Estimates, from a fitted model

Table. ML-estimated formation enthalpy per atom [eV/atom].
Y₀.₄Gd₁.₆Ti₂O₇ -3.6
La₂AlInN₄ -1.2
SmCoO₂.₆₈₃₈S₀.₂₉₈₂ -2.6
Yb3Ir4 -0.68
CePt₂ -1.1
BaSc₂ -0.03
TlPd₃Br₆Cl -0.57
GdGa₃ -0.58
TlIO₄ -0.51
RbAlBr4 -1.7
FeCuSeCl₉ -0.71
Rb₉V₃RuS₁₄ -1.2
CoH₂ 0.03
Tl₄V₂S₇ -0.62
Fm-3m Cd₂Sn -0.01
NdTbO₃ -3.8
Lu₂Ge₃ -0.73
MnPtAs₆ -0.29
BaSb₂F₁₂ -2.8
LuTi₂NbAu₄ -0.51
MgSi₃ 0.00
GeNi₂ -0.31
Cd₀.₆₁P₀.₃₉ -0.22
R-3 MgIrF₆ -2.4